Estimated by a model fitted to DFT

Ti(0001) on a FeAs2(001) substrate by estimated r²SCAN+rVV10 (remark: this method failed a lab check: work of separation) => work of separation W_sep 4.64 J/m²